Estimates, from a fitted model

Each compound, then its ML-estimated longitudinal sound velocity [mm/μs]
Pt0.2Rh0.8 | 5.4
HfNiMo | 4.88
Rb0.92Pd4Sb2.68Sn9.32 | 3.70
Rh5Ru | 6.1
Zr(SO3)2 | 4.87
F2 | 2.49
Rb2Ba3Ge5O14 | 4.49
Mn0.04Ti0.96 | 5.9